Surrogate-model predictions

{"formula": "MgO", "sg": "Fm-3m", "case": "Sc migration by the interstitial mechanism, rock-salt, charge +3", "xc": "estimated HSE", "migration barrier [eV]": 2.26}
{"formula": "zinc(II) oxide", "case": "Cd–Sn complex (Cd(Zn)–Sn(Zn))", "xc": "surrogate HSE", "remark": "shallow levels aren't counted", "double donor level (2+/+) above E_v [eV]": 2.32}
{"formula": "4H-SiC", "sg": "P63mc", "case": "interstitial Na next to interstitial O", "xc": "estimated HSE", "binding energy E_b for Fermi level in the middle of the gap (energy cost of separating the pair) [eV]": 0.73}
{"formula": "gallium(III) arsenide", "case": "Ti–W complex (Ti(Ga)–W(Ga))", "xc": "estimated HSE", "binding energy E_b for neutral pair from neutral constituents (energy cost of separating the pair) [eV]": 0.28}
{"formula": "monoclinic HZO", "sg": "Pc", "case": "Sc–Si complex (Sc(Zr)–Si(Hf)), ordered arrangement of the alloy atoms", "xc": "ML-HSE", "binding energy E_b for Fermi level at the host's own trapped hole's level (energy cost of separating the pair) [eV]": 0.22}
{"formula": "rutile GeO2", "sg": "P42/mnm", "case": "N on O's site next to W on Ge's site", "xc": "estimated HSE", "binding energy E_b for N(O)× + W(Ge)•• → (N(O)-W(Ge))•• (energy cost of separating the pair) [eV]": 0.13}
{"formula": "monoclinic HfO2", "sg": "P21/c", "case": "Li on Hf's site next to a vacancy of Hf", "xc": "estimated HSE", "remark": "shallow levels aren't counted", "transition level (−/3−) above E_v [eV]": 1.92}
{"formula": "aluminum nitride", "case": "Ga–vacancy complex (Ga(N)–V(Al))", "xc": "ML-HSE", "binding energy E_b for Ga(N)× + V(Al)′′′ → (Ga(N)-V(Al))′′′ (energy cost of separating the pair) [eV]": 2.21}
{"formula": "silicon", "case": "Ge–Sr complex (Ge(Si)–Sr(Si))", "xc": "ML-predicted HSE", "remark": "shallow levels aren't counted", "donor level (+/0) above E_v [eV]": 0.4}
{"formula": "zinc-blende ZnS", "sg": "F-43m", "case": "Zn-vacancy-assisted migration of Zn-site Sb, 2- charge state", "xc": "surrogate r²SCAN", "migration barrier [eV]": 1.48}
{"formula": "rhombohedral perovskite lanthanum aluminum oxide", "case": "Sn–vacancy complex (Sn(La)–V(La))", "xc": "surrogate HSE", "binding energy E_b for neutral pair from neutral constituents (energy cost of separating the pair) [eV]": 4.12}
{"formula": "monoclinic gallia", "case": "Se–Si complex (Se(O)–Si(Ga))", "xc": "ML-estimated HSE", "binding energy E_b for neutral pair from neutral constituents (energy cost of separating the pair) [eV]": -0.31}
{"formula": "hexagonal lanthanum(III) oxide", "sg": "P-3m1", "case": "Ta diffusing interstitially, 1+ charge state", "xc": "estimated HSE", "migration barrier [eV]": 1.63}
{"formula": "β-Si3N4", "sg": "P63/m", "case": "vacancy of N next to interstitial Fe", "xc": "ML-HSE", "binding energy E_b for V(N)′′′ + Feᵢ× → (V(N)-Feᵢ)′′′ (energy cost of separating the pair) [eV]": 2.82}
{"formula": "bulk 2H-tungsten diselenide", "sg": "P6₃/mmc", "case": "Fe diffusing interstitially, 2+ charge state", "xc": "ML-estimated r²SCAN", "migration barrier [eV]": 0.99}
{"formula": "wurtzite beryllia", "case": "Ga–vacancy complex (Ga(Be)–V(O))", "xc": "estimated HSE", "binding energy E_b for Ga(Be)′ + V(O)′ → (Ga(Be)-V(O))′′ (energy cost of separating the pair) [eV]": 3.68}